Machine-learning estimates (not first-principles results):

Bi5Nd2O16Sb5 (P3m1) | ML-PBEsol | elastic shear modulus: 23 GPa
Sr6PdAu5 (Cmmm), (132) surface | ML-r2SCAN | WF: 2.6 eV
AsP14S2 (Pc) | ML-r2SCAN+rVV10 | electron band mass: 1.1 m0
In0.25Al0.5Ga0.25N/Al0.3125Ga0.6875N on ZnO(0001) | ML-HSE06 + SOC (remark: this method failed a lab check) | valence band offset ΔE_v (positive if lower in Al0.3125Ga0.6875N): 0.0 eV
Cl5ITl6 (C2/m) | ML-r2SCAN+rVV10 | hole effective mass m_h*: 0.5 m0
I4Rb (Cmc2_1) | ML-r2SCAN+D4 | elastic shear modulus: 4.4 GPa
Si-Ta-Te glass (33 at.% Ta and 26 at.% Te, balance Si) | ML-r2SCAN+rVV10 (remark: a learned potential made the glass) | formation energy: -0.1 eV/atom
NaNbO3–LaScO3 heterointerface, (001) orientation, at the in-plane lattice constant of SrTiO3 | an ML model of a dielectric-dependent hybrid + SOC (remark: this method failed a lab check) | valence band offset ΔE_v (positive if lower in LaScO3): -0.2 eV
MgGa3GeP5 (C2221) | ML-r2SCAN | B_0: 81 GPa
(001)-oriented CdCu2S4Si surface (P-42_1c) | ML-r2SCAN+rVV10 | γ_surf: 0.5 J/m²
BaHf6N8 (P2/c) | ML-r2SCAN+rVV10 | formation energy from the elements: -1.9 eV/atom
monoclinic Ga2O3(100) with a tetragonal YSi2(001) overlayer | ML-r2SCAN+rVV10 (remark: this method failed a lab check) | work of separation (WoS): 0.7 J/m²